Surrogate-model predictions for materials that may not exist (not first-principles results):

Mg₈AgCo₅ intermetallic in P4mm, No. 99; ML-r²SCAN; width of the energy range where the principal components of Re ε differ in sign 0.00 eV
CaLa7Zn6IrRh in Pmm2; ML-r²SCAN; width of the energy range where the principal components of Re ε differ in sign 0.00 eV
SrTi₄ZnGa₂ intermetallic in R3̄m, No. 166; ML-r²SCAN; width of the energy range where the principal components of Re ε differ in sign 0.00 eV
calcium palladium germanide Ca₂Pd₂Ge in C2/c, No. 15; ML-r²SCAN; width of the energy range where the principal components of Re ε differ in sign 0.00 eV